# A fitted model's guesses (not first-principles results)

According to ML-r²SCAN, BeCu on 3C-SiC(001) has an energy per unit interface area of 1.9 J m⁻².
At the ML-r²SCAN level, a CrP2/Si(100) Schottky junction shows an energy per unit interface area of 1.3 J m⁻².
At the ML-r²SCAN level, a Mo2C/AlGaN2(10-10) Schottky junction shows an energy per unit interface area of 2.3 J m⁻².
At the ML-r²SCAN level, a Zr5Si3/diamond(110) Schottky junction shows an energy per unit interface area of 3.7 J m⁻².
According to ML-r²SCAN, an Ag3In/Si(100) Schottky junction has an energy per unit interface area of 0.9 J m⁻².
According to ML-r²SCAN, a TaPt3/Si(100) Schottky junction, with segregated Li has an energy per unit interface area of 0.1 J m⁻².
According to ML-r²SCAN, a Rh3Se8/Ge(111) Schottky junction has an energy per unit interface area of 0.4 J m⁻².
At the ML-r²SCAN level, PtIn2 on Cd2SeTe(110) shows an energy per unit interface area of 0.7 J m⁻².
According to ML-r²SCAN, a Ti5Si3/ZnO(0001) Schottky junction has an energy per unit interface area of -2.0 J m⁻².
At the ML-r²SCAN level, a LaRu2/c-BN(001) Schottky junction shows an energy per unit interface area of 2.8 J m⁻².
At the ML-r²SCAN level, TiCr2 on InGaP2(001) shows an energy per unit interface area of -0.2 J m⁻².
At the ML-r²SCAN level, VP on GaSb(110) shows an energy per unit interface area of 1.4 J m⁻².
At the ML-r²SCAN level, a Re/CdZnTe2(110) Schottky junction shows an energy per unit interface area of 1.7 J m⁻².
According to ML-r²SCAN, a ScB12/c-BN(001) Schottky junction has an energy per unit interface area of 2.5 J m⁻².
At the ML-r²SCAN level, YIn on InGaP2(001) shows an energy per unit interface area of -1.0 J m⁻².
At the ML-r²SCAN level, YCu2 on AlAs(110) shows an energy per unit interface area of -0.4 J m⁻².
At the ML-r²SCAN level, a TiGa3/O-terminated diamond(100) Schottky junction shows an energy per unit interface area of -3.6 J m⁻².
At the ML-r²SCAN level, Gd3Si5 on CdSe(0001) shows an energy per unit interface area of -1.0 J m⁻².
According to ML-r²SCAN, a Hf2Au/H-terminated diamond(100) Schottky junction has an energy per unit interface area of 1.8 J m⁻².
At the ML-r²SCAN level, a TiTe/O-terminated diamond(100) Schottky junction shows an energy per unit interface area of -5.1 J m⁻².
According to ML-r²SCAN, a Be/N-terminated diamond(111) Schottky junction has an energy per unit interface area of 3.9 J m⁻².
At the ML-r²SCAN level, a TaRh3/Cd2SeTe(001) Schottky junction shows an energy per unit interface area of 1.1 J m⁻².
At the ML-r²SCAN level, a TaAl3/ZnS(001) Schottky junction shows an energy per unit interface area of 0.9 J m⁻².
At the ML-r²SCAN level, a La2Ni3/ZnTe(001) Schottky junction shows an energy per unit interface area of -1.4 J m⁻².